Formula & Symmetry & Case & Functional & Remark & Result \\
\hline
AgNbO3/KTa0.75Sb0.25O3 on PbHf0.5Ge0.5O3(001) & - & - & an ML model of a dielectric-dependent hybrid + spin-orbit coupling & this method failed a lab check & valence-band offset (AgNbO₃ minus KTa₀.₇₅Sb₀.₂₅O₃) 1.1 eV \\
tantalum titanium germanide (Ta₂TiGe₄) & I4/mmm & - & ML-r2SCAN meta-GGA & - & shear modulus 89 GPa \\
non-crystalline Hf₀.₃₆Te₀.₃₂Zr₀.₁₇Ta₀.₁₅Ox & - & - & ML-r2SCAN+rVV10 & a learned potential made the glass & formation energy per atom (E_form) -2.8 eV/atom \\
silver & - & isolated Sb impurity & ML-r2SCAN meta-GGA & - & ΔH_sol (elemental solute reference) 0.2 eV \\
potassium beryllium arsenide (K₄BeAs₂) & R3m & T = 300 K & ML-r2SCAN meta-GGA & - & lattice thermal conductivity without isotope scattering 1.1 W m-1 K-1 \\
samarium bismuth silicide (SmBi₂Si) & Pnma & (2 0 1) slab & ML-r2SCAN meta-GGA & - & specific surface energy 0.5 J m-2 \\
C14H8Li2N6O & C2/c & neutral H vacancy, H-rich & ML-r2SCAN+rVV10 & - & formation enthalpy 2.1 eV \\
non-crystalline Ge–Te–Se–S (16 at.% Ge, 10 at.% Te, 63 at.% Se and 11 at.% S) & - & - & ML-HSE06 hybrid DFT & a learned potential made the glass & predicted electronic band gap ignoring tail states 2.2 eV \\